ML-r²SCAN with HSE06 band edges gives the Ca₅Ge₃/H-terminated diamond (111) interface (remark: this method failed a lab check) an electron Schottky barrier of 3.64 eV.